crystal	space group	system	theory	remark	result
body-centered cubic Nb(110)/cubic SrTiO3(110)	-	-	ML-r2SCAN+rVV10	-	interface dipole 0.79 eV
body-centered cubic Li(110)/cubic TmAu(100)	-	-	ML-r2SCAN+rVV10	-	shortest nearest-neighbor distance across the interface 2.59 Å
GeIrSe	P21	Cl on Se's site	ML-HSE06	further charges may be stable	(+1/0) defect level below the bottom of the conduction band 0.61 eV
La9Nb5Ni4	P4/mmm	-	ML-r²SCAN	-	width of the hyperbolic frequency range 0.000 eV
Na12Ta3NbTe16	P-43m	-	ML-r²SCAN	-	r2SCAN band gap without spin-orbit coupling 1.43 eV
Pd12SnBi3	P4/mmm	-	ML-r²SCAN	-	Im ε_inter at ħω = 0.75 eV 25.7
Tm2Cu2In	P4/mbm	-	ML-r²SCAN	-	constant-volume specific heat capacity at 298 K 0.210 kJ/(kg K)
Y3Cu2Sn3Pt4	Pnna	-	ML-r²SCAN	-	CIELAB lightness L* 75.5
BaSrIn4Se8	Fddd	-	ML-HSE06	-	predicted SOC-corrected band gap 2.42 eV
Ca2AuGe	P2_1/m	-	ML-r²SCAN	-	Im ε_inter at ħω = 1.5 eV 20.6
K3Rb9Se8S4	P-62m	-	ML-r2SCAN+rVV10 shifted to the HSE06 gap	-	long-wavelength refractive index 1.88
ScCo7Zn5	I4/mmm	-	ML-r²SCAN	-	volume-normalized absorption cross section of a small nanosphere in water (400–700 nm) 15.8 μm²/μm³
Co2CrAg	Fm-3m	-	ML-r²SCAN	-	daylight transmittance of a 10 nm film 17.8 %
Pa-3 ZnSe2(110) on Cmc21 BaMgF4(010)	-	-	ML-r2SCAN+rVV10	-	interface dipole 0.26 eV
Ag2Ti3Cl8	R-3m	-	ML-r2SCANh	-	theoretical density 3.38 g/cm3
I4/mmm Ba2ZrO4(001) on R-3m SrCN2(01-12)	-	-	ML-r2SCAN+rVV10 with HSE06 band edges	-	CBM of the film relative to the substrate -0.06 eV
InOsO4	I41md	(110) surface	ML-r²SCAN	-	energy of occupied surface states above the valence band maximum 0.182 eV
YIrAl	P-62m	-	ML-r²SCAN	-	minimum principal-axis bare plasma energy ħω_p,min 2.77 eV
Zn2WO4	C2/c	at 300 K	ML-r2SCAN+U	-	constant-volume heat capacity 2.43 MJ/(m³ K)
CaHgSiS4	Ama2	-	ML-r2SCAN+rVV10 and PBEsol+U	-	maximum piezoelectric coupling k² for the thickness mode 2.41 %
Ti3Ir on Si(001), with segregated Cl	-	-	ML-r2SCAN with HSE06 band edges	this method failed a lab check	ΦBp 0.76 eV
La4AuTe2Se	P2/m	-	ML-r2SCAN+rVV10	-	solar-weighted absorptance of an optically thick sample 56.5 %
Ba2Hg2F7	C2/m	-	ML-r²SCAN	-	predicted change in band gap per unit volumetric strain 0.38 eV
Gd2Sr3Mn	R-3m	-	ML-r2SCAN+rVV10	-	magnetization 0.083 T
Ba4La4Cu3Si3	I-43d	-	ML-r²SCAN	-	speed of sound (transverse waves) 1.76 km/s
Zr2Ni2Bi	P4/mbm	-	ML-r²SCAN	-	Im ε_inter at ħω = 1 eV 42.0
SiSe2	P2_1/c	chlorine-on-selenium substitution, at the allowed chemical potentials that minimize its formation energy	ML-r2SCAN+rVV10 with HSE06 band edges	further charges may be stable	E_form at the VBM (q = -1) 3.64 eV
CuTa3O8	P-1	-	ML-r²SCAN	-	vibrational free energy at 50 K 66.5 meV/atom
CrSnSbO6	P4_2nm	calculated at 300 K	ML-r2SCAN+U	-	median group speed of heat-conducting phonon modes 3.96 km/s
Nowotny–Juza LiZnN(110) covered by face-centered cubic Pd(111)	-	-	ML-r2SCAN+rVV10 with HSE06 band edges	this method failed a lab check	ΦBp 0.99 eV
Au2TaMo	Fm-3m	-	ML-GGA-PBEsol	-	E 129 GPa
RhAuIn	P4/nmm	-	ML-r²SCAN	-	reflectivity at 650 nm 58.3 %